Estimates for ideal, clean interfaces

{"compound": "cubic LaNi2(100) on hexagonal Ho(10-10)", "method": "ML-predicted r²SCAN+rVV10", "work of separation [J m⁻²]": 2.79}